Estimates for ideal, clean interfaces

According to estimated r2SCAN+rVV10, B2 TiRe(100) on top of trigonal Tm<sub>2</sub>O<sub>2</sub>S(0001) (remark: this method failed a lab check: work of separation) has a work of separation of 2.57 J/m2.
According to estimated r2SCAN+rVV10, cubic LaS(100) on top of cubic InP(100) (remark: this method failed a lab check: work of separation) has a work of separation of 1.52 J/m2.
At the estimated r2SCAN+rVV10 level, P21/m MoTe2(001) on P42/mnm SnO2(101) (remark: this method failed a lab check: work of separation) shows a work of separation of 0.39 J/m2.
According to estimated r2SCAN+rVV10, TiSi<sub>2</sub>(010) (Cmcm) on top of wurtzite CuI(11-20) (remark: this method failed a lab check: work of separation) has a work of separation of 1.19 J/m2.
According to estimated r2SCAN+rVV10, rhombohedral Pd<sub>20</sub>Te<sub>7</sub>(11-20) on top of CsCl-type ThTe(111) has a work of separation of 3.36 J/m2.
According to estimated r2SCAN+rVV10, W(110) on TiSi2(111) (C49 structure) (remark: this method has passed no lab check, and failed one on pairs that react) has a work of separation of 4.28 J/m2.
At the estimated r2SCAN+rVV10 level, Pm-3m Pd3Sn(110) on Cmcm Ca3VN3(001) (remark: this method failed a lab check: work of separation) shows a work of separation of 2.24 J/m2.
At the estimated r2SCAN+rVV10 level, cubic ZrIr<sub>3</sub>(100) on top of monoclinic Ni<sub>3</sub>Sn<sub>4</sub>(001) shows a work of separation of 4.58 J/m2.
According to estimated r2SCAN+rVV10, tetragonal Nb<sub>5</sub>Ge<sub>3</sub>(110) on top of cubic Nb<sub>3</sub>Ge(110) has a work of separation of 4.52 J/m2.
At the estimated r2SCAN+rVV10 level, CsCl-type LiTl(100) on top of hexagonal Hf<sub>3</sub>Al<sub>3</sub>C<sub>5</sub>(0001) shows a work of separation of 1.76 J/m2.
According to estimated r2SCAN+rVV10, P4/mmm FePt(001) on P212121 As2O5(100) (remark: this method failed a lab check: work of separation) has a work of separation of 2.88 J/m2.
At the estimated r2SCAN+rVV10 level, I-42d ZnSnSb2(110) on F-43m GaN(110) shows a work of separation of 1.14 J/m2.
At the estimated r2SCAN+rVV10 level, tetragonal HgCdTe<sub>2</sub>(100) [zincblende (110)] on top of tetragonal BiOBr(001) shows a work of separation of 0.17 J/m2.
At the estimated r2SCAN+rVV10 level, fcc Pt(100) on top of cubic Ir(100) shows a work of separation of 5.96 J/m2.
According to estimated r2SCAN+rVV10, Fm-3m DyH2(111) on P6/mmm TaB2(0001) has a work of separation of 3.36 J/m2.
According to estimated r2SCAN+rVV10, Li(110) on top of β-NaFeO2-type LiGaO<sub>2</sub>(010) (remark: this method failed a lab check: a work of adhesion's change between two substrates) has a work of separation of 2.02 J/m2.
At the estimated r2SCAN+rVV10 level, C15 YRh<sub>2</sub>(111) on top of ilmenite-type CaSnO<sub>3</sub>(01-12) (remark: this method failed a lab check: work of separation) shows a work of separation of 2.07 J/m2.
At the estimated r2SCAN+rVV10 level, β-Mo<sub>2</sub>N(101) on top of cubic Si(111) (remark: this method failed a lab check: work of separation) shows a work of separation of 4.08 J/m2.
At the estimated r2SCAN+rVV10 level, cubic Pd<sub>3</sub>Sn(110) on top of fcc Al(111) shows a work of separation of 3.58 J/m2.
According to estimated r2SCAN+rVV10, I4/mmm Bi2O2Te(101) on C2/m As2Te3(001) has a work of separation of 0.32 J/m2.
At the estimated r2SCAN+rVV10 level, cubic CoSi(110) on top of cubic PtSn<sub>2</sub>(110) shows a work of separation of 2.3 J/m2.
At the estimated r2SCAN+rVV10 level, B2 VTc(110) on top of orthorhombic Mo<sub>2</sub>C(010) shows a work of separation of 5.05 J/m2.
According to estimated r2SCAN+rVV10, orthorhombic Ni<sub>2</sub>Ge(101) on top of cubic MgPd(111) has a work of separation of 2.78 J/m2.
According to estimated r2SCAN+rVV10, hexagonal Co(10-10) on top of cubic Co<sub>2</sub>MnSi(111) has a work of separation of 4.49 J/m2.